Machine-learning estimates for known or invented materials

crystal; space group; system; functional; remark; result
YTa3O6; P6322; -; ML-r2SCAN meta-GGA; -; hole effective mass 0.60 m₀
Pnma GeSe(100) with a Fm-3m Ca(100) overlayer; -; -; ML-r2SCAN+rVV10; this method failed a lab check; ideal work of separation (W_sep) 1.79 J/m²
amorphous SiO2/HfO2 with an oxide layer of 50% Dy and 50% Zr; -; -; ML-r2SCAN meta-GGA; "a learned potential made the glass; this method failed a lab check; the HfO2 is largely crystalline"; threshold-voltage change (ΔV_TH) -0.233 V
U2PdC2; I4/mmm; C and Pd on each other's sites, charge: 0; ML-r2SCAN meta-GGA; -; formation energy of a close antisite pair 2.75 eV
Y4SiTe4; I4/m; (110) slab; ML-BEEF-vdW, on RPBE's structures; -; energy of adsorption E_ad of hydrogen at the BEEF-vdW level 0.02 eV
V3Ni2; P4/mbm; (201) surface; ML-r2SCAN meta-GGA; -; vacuum work function 4.50 eV
shandite-type Co3InSnS2; -; substitutional bromine impurity at the sulfur site; ML-r2SCAN with HSE06 band edges; further charges may be stable; (1+/0) defect level above the top of the valence band 0.63 eV
CdSO4; Pnma; -; ML-r2SCAN+U and HSE06; -; clamped-ion dielectric permittivity ε(∞) 2.76
Cd2Si3Se8; P-4; substitutional zinc impurity at the silicon site; an ML model of the study of a defect (r2SCAN, against HSE06's band edges, with one trapped carrier's self-interaction removed); further charges may be stable; formation energy of the defect with the Fermi level at mid-gap, under growth conditions that favour it 0.88 eV
TmLa3Al8; P3m1; -; ML-r2SCAN meta-GGA; -; shear modulus μ 50 GPa
ordered Ge0.5Si0.5O2; P3121; substitutional fluorine impurity at the oxygen site; ML-r2SCAN with HSE06 band edges; further charges may be stable; (1+/0) defect level above the top of the valence band 4.32 eV
RbKUS4; Cmcm; neutral missing sulfur atom, S-rich; ML-r2SCAN+rVV10; -; formation energy 1.13 eV
KAlCr2In2O11; P1; (01-1) surface; ML-r2SCAN meta-GGA; -; ionization energy 6.99 eV
(Al2O3)0.739(HfO2)0.198(La2O3)0.063 glass; -; -; ML-r2SCAN meta-GGA; a learned potential made the glass; static k value 11.0
MgNi3B2; Cccm; -; ML-r2SCAN meta-GGA; -; orientation-averaged linear expansion coefficient α(300 K) 10.3 10⁻⁶/K
I4/mmm Pt2Si(112)/Immm CsS(011); -; -; ML-r2SCAN+rVV10 with HSE06 band edges; this method failed a lab check; electron Schottky barrier 2.40 eV